ML-r²SCAN predicts that magnesium metaborate (MgB2O4) (P-3, #147) has a mh* of 4.2 m_e. ML-r²SCAN gives Sr3GaAs3 (strontium gallium arsenide) (Pnma, #62) a mh* of 0.62 m_e. an ML model of a calculation of effective masses (r2SCAN on HSE06's structure, without spin-orbit coupling) predicts that Pb2GeS4 (P21) has a mean hole effective mass mh* of 1.16 m_e. ML-r2SCAN+U predicts that Pu7LaLi7RbK8Cl40 (C2/m, #12) has a mh* of 48 m_e. ML-r2SCAN+U predicts that Na2BaCoP2O8 (P-1, #2) has a mh* of 14.9 m_e. ML-r2SCAN+rVV10, averaged at 300 K gives LuTiS6 (lutetium titanium sulfide) (Pm, #6) a mean hole effective mass mh* of 1.30 m_e. ML-r2SCAN+U+rVV10 gives Mo2H12Fe2Ga2O10P2 (P2_1/c, #14) a mh* of 25.2 m_e. ML-r2SCAN+rVV10 predicts that Mg35Te8Se28S2 (P2_1/m, #11) has a mh* of 1.07 m_e. ML-r²SCAN gives CdMgS2 (cadmium magnesium sulfide) (R3m, #160) a mh* of 1.13 m_e. ML-r2SCAN+rVV10 predicts that Gd2Sc4RhF10 (gadolinium scandium rhodium fluoride) (C2, #5) has a mh* of 4.6 m_e. ML-r2SCAN+U predicts that Cs2RbTi2Br9 (cesium rubidium titanium bromide) (Cmc2_1, #36) has a mh* of 8.9 m_e. ML-r2SCAN+rVV10 gives C6H4SrN2O5 (P-1, #2) a mh* of 10.9 m_e. ML-r²SCAN gives Sm2WO6 (samarium tungsten oxide) (Imm2, #44) a mh* of 2.89 m_e. ML-r²SCAN predicts that Lu3Er2B10O20F5 (C2/c, #15) has a mh* of 8.5 m_e. ML-r2SCAN+rVV10 gives H8OsC17I2O5 (Pm, #6) a mh* of 3.7 m_e. ML-r2SCAN+rVV10 predicts that Bi9H19As4PSi (P21) has a mh* of 0.84 m_e. ML-r²SCAN gives Ag2O3 (Fdd2) a mh* of 4.0 m_e. ML-r2SCAN+rVV10 predicts that Rb3Sc2US6 (rubidium scandium uranium sulfide) (C2/m, #12) has a mh* of 18.6 m_e. ML-r²SCAN predicts that praseodymium aluminate (PrAlO3) (P-4c2, #116) has a mh* of 1.84 m_e. ML-r2SCAN+rVV10 gives Na2BaCaBr6 (R3) a mh* of 5.6 m_e. ML-r2SCAN+rVV10 gives Pd3Al2Cs6Cl10F8 (Cmmm, #65) a mh* of 6.0 m_e. ML-r2SCAN+rVV10 predicts that C16H18Cl4O2 (P-1) has a mh* of 7.5 m_e. ML-r2SCAN+rVV10 gives C6H6CdN10O2S (P-1, #2) a mh* of 8.8 m_e. ML-r2SCAN+rVV10 gives BaBr2Cl5 (P1, #1) a mh* of 4.1 m_e. ML-r2SCAN+rVV10 gives C7H19Cl2CuN3 (P-1, #2) a mh* of 22.3 m_e. ML-r2SCAN+U gives Co6OF11 (C2/m, #12) a mh* of 14.6 m_e. ML-r2SCAN+rVV10 predicts that CsNa2CuI4 (cesium sodium copper iodide) (Cmcm, #63) has a mh* of 2.79 m_e. ML-r2SCAN+rVV10 gives Si10H9ClO2 (P-1, #2) a mh* of 2.02 m_e. ML-r²SCAN gives SrSiP2 (P4_12_12, #92) a mh* of 1.20 m_e. ML-r2SCAN+rVV10 gives C18H22MgO14 (P-1, #2) a mh* of 9.1 m_e. ML-r²SCAN gives K2PdF8 (potassium palladium fluoride) (Pnma, #62) a mh* of 16.1 m_e. ML-r2SCAN+rVV10 gives C2H4BrN3 (P2_1/c, #14) a mh* of 5.8 m_e.